crystal  method  remark  Φ_Bn [eV]
6H-SiC(0001)–HfGa3 interface  ML-r2SCAN with HSE06 band edges  this method failed a lab check  0.94
VSi2 on CdTe(001)  ML-r2SCAN with HSE06 band edges  this method failed a lab check  0.42
c-BN(110)–MgLa interface  ML-r2SCAN with HSE06 band edges  this method failed a lab check  2.62
ZrAs on AlGaN2(0001)  ML-r2SCAN with HSE06 band edges  this method failed a lab check  1.55
AlP(001)–Er5Ga3 interface  ML-r2SCAN with HSE06 band edges  this method failed a lab check; 4f levels left out  0.22
HfGa2 on InGaAs2(110)  ML-r2SCAN with HSE06 band edges  this method failed a lab check  -0.19
β-Ga2O3(010)–Y2In interface  ML-r2SCAN with HSE06 band edges  this method failed a lab check  0.09
Nb3Au2 on β-Ga2O3(-201)  ML-r2SCAN with HSE06 band edges  this method failed a lab check  -0.09
3C-SiC(001)–Dy interface  ML-r2SCAN with HSE06 band edges  this method failed a lab check; 4f levels left out  0.43
SiGe(001)–RhBi interface  ML-r2SCAN with HSE06 band edges  this method failed a lab check  0.79
AlN(000-1)–TiZn2 interface  ML-r2SCAN with HSE06 band edges  this method failed a lab check  2.56
diamond(110)–ErSi interface  ML-r2SCAN with HSE06 band edges  this method failed a lab check; 4f levels left out  4.24